Estimates, from a fitted model

For each compound: ML-estimated fusion temperature [K]; ML-estimated volume per atom [Å³/atom]; ML-estimated thermal conductivity [W/(m K)]; ML-estimated highest Raman-active frequency [THz]; ML-estimated energy of formation [eV/atom]
NaBaF$_3$ | 1300, 15.58, 2.69, 10.2, -3.7
EuInF$_6$ | 1200, 15.07, 2.60, 17.6, -3.4
CrNi$_7$ (Fm$\bar{3}$m, No. 225) | 1600, 11.04, 51, 8.85, 0.00
RuTe | 1600, 19.19, 17.1, 6.98, -0.25
AgSn$_2$I$_5$ | 590, 35.6, 0.329, 3.70, -0.46
Lu$_{26}$Rh$_8$In$_9$ | 1400, 24.0, 8.0, 5.81, -0.69
ZrGa$_{0.7}$Al$_{0.3}$ | 1800, 19.20, 16.0, 10.1, -0.66
SeCs | 890, 43.9, 0.69, 6.35, -1.1
CrGe$_2$ | 1200, 14.39, 3.87, 8.04, -0.04
Ca$_5$Sb$_3$O$_{12}$Cl | 2000, 14.07, 2.07, 24.2, -2.6
Cu$_{12}$Tl$_4$S$_{13}$ | 870, 18.71, 2.80, 10.4, -0.28